Learned estimates of DFT results for materials that may not exist (not simulated directly):

Zn2TiO4 (P4322), at 300 K; ML-DFT-r2SCAN; κ_L 5.5 W m⁻¹ K⁻¹
GaIn2SiSe4S2 (P4mm, #99), T = 300 K; ML-r2SCAN+rVV10; κ_L 1.62 W m⁻¹ K⁻¹
HgZn3Se4 (P-43m), at 300 K; ML-DFT-r2SCAN; κ_L 2.65 W m⁻¹ K⁻¹
CaMgSe2 (Pmmn), at 300 K; ML-r2SCAN+rVV10; κ_L 3.7 W m⁻¹ K⁻¹